{"formula": "K2W2O7", "sg": "P2_1/c, no. 14", "xc": "ML-DFT-r2SCAN", "second-order elastic constant C66 [GPa]": 36.9}
{"formula": "Ca2GeSn5", "sg": "I-42m, no. 121", "xc": "ML-DFT-r2SCAN", "second-order elastic constant C66 [GPa]": 16.8}
{"formula": "La3Tm2Co3NiPd6", "sg": "P4mm, no. 99", "xc": "ML-DFT-r2SCAN", "second-order elastic constant C66 [GPa]": 36.2}
{"formula": "YbAuAl", "sg": "P4/mbm, no. 127", "xc": "ML-DFT-r2SCAN", "second-order elastic constant C66 [GPa]": 36.0}
{"formula": "YAg3OCl4", "sg": "P4/nmm", "xc": "ML-DFT-r2SCAN", "second-order elastic constant C66 [GPa]": 16.7}
{"formula": "CdVN3", "sg": "P1, no. 1", "xc": "ML-r2SCAN+U", "second-order elastic constant C66 [GPa]": 45.8}
{"formula": "GeVSbO6", "sg": "P4_2nm, no. 102", "xc": "ML-r2SCAN+U", "second-order elastic constant C66 [GPa]": 221.2}
{"formula": "K3CsS2", "sg": "Ibam, no. 72", "xc": "ML-DFT-r2SCAN", "second-order elastic constant C66 [GPa]": 9.7}
{"formula": "MgCrCo2", "sg": "P4/mmm", "xc": "ML-DFT-r2SCAN", "second-order elastic constant C66 [GPa]": 93.7}
{"formula": "BaAu2As2", "sg": "P2_1/m, no. 11", "xc": "ML-DFT-r2SCAN", "second-order elastic constant C66 [GPa]": 25.2}
{"formula": "Ir2Ga2B", "sg": "Cmcm, no. 63", "xc": "ML-DFT-r2SCAN", "second-order elastic constant C66 [GPa]": 71.8}
{"formula": "SrZn2O3", "sg": "Cc, no. 9", "xc": "ML-DFT-r2SCAN", "second-order elastic constant C66 [GPa]": 28.3}
{"formula": "Ce4As2PS", "sg": "P2/m, no. 10", "xc": "ML-DFT-r2SCAN", "second-order elastic constant C66 [GPa]": 49.0}
{"formula": "K4Al6HgSb3P5", "sg": "P-4m2, no. 115", "xc": "ML-r2SCAN+rVV10 and r2SCAN", "second-order elastic constant C66 [GPa]": 22.7}
{"formula": "LiSb2F7", "sg": "P2_1/c, no. 14", "xc": "ML-r2SCAN+rVV10", "second-order elastic constant C66 [GPa]": 14.7}
{"formula": "Ta8W2Ga", "sg": "C2/m", "xc": "ML-DFT-r2SCAN", "second-order elastic constant C66 [GPa]": 77.5}
{"formula": "LaSi3Br3N4", "sg": "P-1, no. 2", "xc": "ML-r2SCAN+rVV10", "second-order elastic constant C66 [GPa]": 36.0}
{"formula": "ScTi4Mn2", "sg": "I4/mmm, no. 139", "xc": "ML-DFT-r2SCAN", "second-order elastic constant C66 [GPa]": 43.9}
{"formula": "WCo5Au4", "sg": "Cmmm, no. 65", "xc": "ML-DFT-r2SCAN", "second-order elastic constant C66 [GPa]": 64.5}
{"formula": "BiAsSe", "sg": "P4/nmm, no. 129", "xc": "ML-DFT-r2SCAN", "second-order elastic constant C66 [GPa]": 52.1}
{"formula": "V4Zn5", "sg": "C2/m", "xc": "ML-DFT-r2SCAN", "second-order elastic constant C66 [GPa]": 67.9}
{"formula": "NbMoB", "sg": "Cmcm, no. 63", "xc": "ML-DFT-r2SCAN", "second-order elastic constant C66 [GPa]": 173.8}
{"formula": "Zn2Co2Al", "sg": "Immm", "xc": "ML-DFT-r2SCAN", "second-order elastic constant C66 [GPa]": 86.3}
{"formula": "Ca5ZrO6", "sg": "Immm", "xc": "ML-DFT-r2SCAN", "second-order elastic constant C66 [GPa]": 87.5}
{"formula": "BiAg3O6", "sg": "Cmmm, no. 65", "xc": "ML-DFT-r2SCAN", "second-order elastic constant C66 [GPa]": 45.8}
{"formula": "Ir4Fe", "sg": "I4/m", "xc": "ML-DFT-r2SCAN", "second-order elastic constant C66 [GPa]": 203.1}
{"formula": "Ba2BeSi", "sg": "Amm2, no. 38", "xc": "ML-DFT-r2SCAN", "second-order elastic constant C66 [GPa]": 21.6}
{"formula": "OAgZn", "sg": "Imma, no. 74", "xc": "ML-DFT-r2SCAN", "second-order elastic constant C66 [GPa]": 23.2}
{"formula": "SiAs4Se8", "sg": "P-4", "xc": "ML-r2SCAN+rVV10 and r2SCAN", "second-order elastic constant C66 [GPa]": 9.4}
{"formula": "MgZrN2", "sg": "Pnma", "xc": "ML-DFT-r2SCAN", "second-order elastic constant C66 [GPa]": 72.4}
{"formula": "Tb3O4F", "sg": "C2/m, no. 12", "xc": "ML-DFT-r2SCAN", "second-order elastic constant C66 [GPa]": 65.4}
{"formula": "Sc4SiMg3", "sg": "I4/mmm", "xc": "ML-DFT-r2SCAN", "second-order elastic constant C66 [GPa]": 15.3}